Estimates for ideal, clean interfaces

formula, functional, remark, work of separation [J/m²]
Fe₃Al (100) on YPd₃ (111), surrogate r2SCAN+rVV10, -, 2.9
Ta₂B (101) on Si₂N₂O (010), surrogate r2SCAN+rVV10, this method failed a lab check: work of separation, 3.1
ZrMo₂ (100) on ThRh₃ (100), surrogate r2SCAN+rVV10, -, 5.6
Fm-3m Co(111) on Cc Cu2SiS3(010), surrogate r2SCAN+rVV10, this method failed a lab check: work of separation, 2.1
Pmmn Cu3Ge(100) on P63/m Nb3Se4(11-20), surrogate r2SCAN+rVV10, -, 1.1
BaPdS₂ (010) on MgF₂ (101), surrogate r2SCAN+rVV10, -, 0.4
interface between Nb (110) and TiSi (001), surrogate r2SCAN+rVV10, "this method has passed no lab check, and failed one on pairs that react", 3.7
YbHg (110) on AlN (112̄0), surrogate r2SCAN+rVV10, this method failed a lab check: work of separation, 1.4